Surrogate-model predictions (not first-principles results).

interface of β-Al$_{1.25}$In$_{0.5}$Ga$_{0.25}$O$_3$ with β-Ga$_{1.25}$Al$_{0.75}$O$_3$ grown on β-Al$_{0.75}$Ga$_{1.25}$O$_3$(010) / an ML model of a dielectric-dependent hybrid with spin–orbit coupling (remark: this method failed a lab check) / conduction band offset of β-Al$_{0.75}$Ga$_{1.25}$O$_3$ with respect to β-Al$_{1.25}$In$_{0.5}$Ga$_{0.25}$O$_3$ 0.5 eV
CsLiSPt$_3$·2H$_2$O in Cm / ML-DFT-r2SCAN / total (electronic + ionic) dielectric constant 11
LaGaSe$_3$ in R3m / ML-r²SCAN+rVV10 / estimated band gap 0.3 eV
CaAg$_2$F$_8$ in I422, Ag/Ca site exchange, charge: 0 / ML-DFT-r2SCAN / antisite pair formation energy (nearby sites) 2.4 eV
a-Te$_{54}$Ge$_{33}$Sb$_{13}$ / an ML model of a learned potential / specific mass 5.6 g/cm^3
EuBi2O4Br in P4/mmm / ML-DFT-HSE06 / optical dielectric constant 5.2
Mn$_3$SnN in P6$_3$/mmc, (10$\bar{1}$0) surface plane / ML-r²SCAN+rVV10 / workfunction 4.4 eV
CuGa$_5$Se$_4$ in I$\bar{4}$ / ML-r²SCAN+rVV10 / electron effective mass 0.11 m0
Ce3OsSi in Fmmm / ML-DFT-r2SCAN / estimated band gap 0.0 eV
Si0.03125Ge0.96875/Ge on GaAs(110) / ML-HSE06 with spin–orbit coupling (remark: this method failed a lab check) / valence band offset of Si$_{0.03125}$Ge$_{0.96875}$ with respect to Ge 0.0 eV
Zr solute in hcp Co at 550 K / ML-DFT-r2SCAN / free energy of grain boundary segregation -0.9 eV
CeTeIn$_6$ in P4/mmm, (111) surface plane / ML-DFT-PBEsol / surface energy γ 0.6 J m-2
InAs with an a-Al$_{0.7}$La$_{0.3}$O$_{1.5}$ overlayer / ML-r²SCAN with hybrid band edges (remark: a learned potential made the glass; this method failed a lab check) / conduction-band offset ΔE$_c$ (barrier for electrons) 3.6 eV
amorphous La$_2$O$_3$/Al$_2$O$_3$-doped SiO$_2$ (12.3 mol% La$_2$O$_3$ and 11.1 mol% Al$_2$O$_3$) / ML-DFT-r2SCAN (remark: a learned potential made the glass) / static relative permittivity ε$_r$ 8
Ho4GaAsS9 in Aea2, orthorhombic / ML-DFT-r2SCAN / electron effective mass 2.1 m0
interface of Ga$_{0.5}$In$_{0.5}$P with GaP$_{0.5}$As$_{0.5}$ grown on GaP(110) / ML-HSE06 with spin–orbit coupling (remark: this method failed a lab check) / valence band offset of In$_{0.5}$Ga$_{0.5}$P with respect to GaAs$_{0.5}$P$_{0.5}$ -0.1 eV